A fitted model's guesses for real and hypothetical materials (not first-principles results).

the ZrSiS/ML MoSSe (Se side down) contact was studied in ML-r2SCAN+rVV10, where its unrelaxed work of separation equals 0.30 J/m².